Estimated by a model fitted to DFT

We ran ML-predicted r²SCAN+rVV10 on I-42d ZnSiAs2(100) on Pna21 ZnGeN2(010) and found that its ideal work of separation (W_sep) is 1.1 J m⁻².
We ran ML-predicted r²SCAN+rVV10 on an orthorhombic BaBr2(001)/trigonal SrZn2P2(0001) junction and found that its ideal work of separation (W_sep) is 0.4 J m⁻².
We ran ML-predicted r²SCAN+rVV10 on an orthorhombic P(010)/trigonal BaMg2P2(10-11) junction and found that its ideal work of separation (W_sep) is 0.5 J m⁻².
When a tetragonal TaO2(100)/orthorhombic LaAsTe(001) junction is calculated with ML-predicted r²SCAN+rVV10 (remark: this method failed a lab check: work of separation), the ideal work of separation (W_sep) is 1.1 J m⁻².
We ran ML-predicted r²SCAN+rVV10 on Pm-3m MgAg(111) on P63mc PbI2(0001) [4H polytype] (remark: this method failed a lab check: work of separation) and found that its ideal work of separation (W_sep) is 0.3 J m⁻².
When a bcc Nb(110)/trigonal Ta2C(0001) junction is calculated with ML-predicted r²SCAN+rVV10, the ideal work of separation (W_sep) is 5.4 J m⁻².
We ran ML-predicted r²SCAN+rVV10 on a tetragonal Rb2HgO2(001)/cubic KCl(100) junction and found that its ideal work of separation (W_sep) is 0.2 J m⁻².
We ran ML-predicted r²SCAN+rVV10 on Ca-terminated orthorhombic perovskite-structured CaZrO3(010) with a Pb(001) overlayer (remark: this method failed a lab check: a work of adhesion's change between two substrates) and found that its separation work is 0.6 J m⁻².
When a hexagonal BaAg5(11-21)/L12 Ni3Si(100) junction is calculated with ML-predicted r²SCAN+rVV10, the ideal work of separation (W_sep) is 2.7 J m⁻².
When rutile-structured IrO2(100) with a Pd(111) overlayer is calculated with ML-predicted r²SCAN+rVV10 (remark: this method has passed no lab check, and failed one on pairs that react), the separation work is 2.4 J m⁻².
When an orthorhombic ZrTe5(010)/tetragonal FePt(101) junction is calculated with ML-predicted r²SCAN+rVV10, the ideal work of separation (W_sep) is 1 J m⁻².
We ran ML-predicted r²SCAN+rVV10 on Pnma Pt2Ge3(100) on I-42d AgAlTe2(103) (remark: this method failed a lab check: work of separation) and found that its ideal work of separation (W_sep) is 1.5 J m⁻².